Machine-learning estimates for known or invented materials:

Formula  Space group  System  Method  Remark  Result
two-layer FeO(OH) slab  -  -  ML-r2SCAN+rVV10  this method failed a lab check  ideal work of separation 0.912 J m⁻²
InCrO4Cl (001) surface  C2/m  from the bulk band edges  ML-DFT-HSE06  -  ionization potential 9.29 eV
Sb3Ge2  P-3  -  ML-DFT-r2SCAN  -  formation energy per atom 0.08 eV atom⁻¹
Hf-Zr-Pd compound Hf3ZrPd2  P4mm  (103) facet  ML-RPBE  -  DFT-RPBE adsorption energy E_ads of N -2.88 eV
CrNi3Ge3As  Pm  -  ML-DFT-r2SCAN  -  bulk modulus B0 125 GPa
Rb3CrFeIrCl12  P1  -  ML-r2SCAN+U+rVV10  -  electron effective mass 15.9 m₀
amorphous W51Ti49 oxide  -  -  ML-r2SCAN with HSE06's shift  a learned potential made the glass; this method failed a lab check  estimated Tauc-plot optical bandgap 4.03 eV
Gd2Co7-type La2Ni7  -  interchange of one Ni atom and one La atom, charge: 0  ML-DFT-r2SCAN  -  formation energy of a close antisite pair 2.83 eV
titanium germanide (TiGe)  Pnma  neutral vacant Ti site, Ti-rich  ML-DFT-r2SCAN  -  formation energy 2.47 eV
Dy2O3  C2/m  Cl on O's site, in the growth that favours it most  ML-r2SCAN with HSE06 band edges  further charges may be stable  defect formation energy E^f for a mid-gap Fermi level -0.07 eV
SrPt2In3  P4/n  -  ML-DFT-r2SCAN  -  rigidity modulus 22.7 GPa
iron oxide (Fe7O3)  P63mc  -  ML-DFT-r2SCAN  -  resistivity ρ at 300 K 98 micro-ohm cm
GeSi3S8  P-4  As substituting for Si  ML-r2SCAN with HSE06 band edges  further charges may be stable  (+1/0) defect level above the top of the valence band 1.74 eV
Pd (111)–Bi2Se3 monolayer interface  -  -  ML-r2SCAN+rVV10  -  unrelaxed separation energy per unit area 1.56 J m⁻²
Ti-Ru-Sn compound Ti2Ru3Sn  P4/mmm  (112) facet  ML-DFT-r2SCAN  -  WF 4.36 eV
amorphous Si59Sr21Al20 oxide  -  -  ML-DFT-r2SCAN  a learned potential made the glass  static relative permittivity 6.60